Estimated by a model fitted to DFT

| formula | functional | remark | interfacial work of separation [J m⁻²] |
|---|---|---|---|
| TaN-terminated Ta2N(11−21) with a Fe(110) overlayer | ML-r2SCAN+rVV10 | this method has passed no lab check, and failed one on pairs that react | 4.19 |